| formula | functional | remark | tensile modulus [GPa] |
|---|---|---|---|
| amorphous 56.5HfO$_{2}$·17.6Al$_{2}$O$_{3}$·25.9TiO$_{2}$ | ML-r2SCAN+rVV10 | a learned potential made the glass | 147 |
| amorphous 51.6Nb$_{2}$O$_{5}$·35.9TeO$_{2}$·4.7Ga$_{2}$O$_{3}$·7.8SiO$_{2}$ | ML-r2SCAN+rVV10 | a learned potential made the glass | 62 |
| amorphous Ge$_{20}$Te$_{24}$S$_{56}$ | ML-r2SCAN+rVV10 | a learned potential made the glass | 15.2 |
| amorphous Al59Y15Ta14B12 oxide | ML-r2SCAN+rVV10 | a learned potential made the glass | 123 |
| amorphous Bi$_{10}$Ge$_{31}$Se$_{59}$ | ML-r2SCAN+rVV10 | a learned potential made the glass | 19.4 |
| amorphous Zr47Al32Ge16Ag5 oxide | ML-r2SCAN+rVV10 | a learned potential made the glass | 127 |
| amorphous Si$_{7}$Sb$_{19}$Se$_{61}$S$_{13}$ | ML-r2SCAN+rVV10 | a learned potential made the glass | 15.9 |
| amorphous Hf91Ta6Si3 oxide | ML-r2SCAN+rVV10 | a learned potential made the glass | 146 |
| amorphous 71SiO$_{2}$·16.1K$_{2}$O·12.9B$_{2}$O$_{3}$ | ML-r2SCAN+rVV10 | a learned potential made the glass | 35.1 |
| amorphous Ge56Se28H16 | ML-r2SCAN+rVV10 | a learned potential made the glass | 47.2 |
| amorphous Al$_{15}$Sb$_{6}$Se$_{79}$ | ML-r2SCAN+rVV10 | a learned potential made the glass | 17.9 |
| amorphous Sb17Te75Se8 | ML-r2SCAN+rVV10 | a learned potential made the glass | 20.0 |
| amorphous 44.9In$_{2}$O$_{3}$·55.1CaO | ML-r2SCAN+rVV10 | a learned potential made the glass | 91 |
| amorphous Fe$_{97}$H$_{3}$ (2.381 g/cc) | ML-r2SCAN+rVV10 | a learned potential made the glass | 183 |
| amorphous 28.9Al$_{2}$O$_{3}$·44.7HfO$_{2}$·23.7SiO$_{2}$·2.6La$_{2}$O$_{3}$ | ML-r2SCAN+rVV10 | a learned potential made the glass | 126 |
| amorphous Si23Ge19Te58 | ML-r2SCAN+rVV10 | a learned potential made the glass | 21.8 |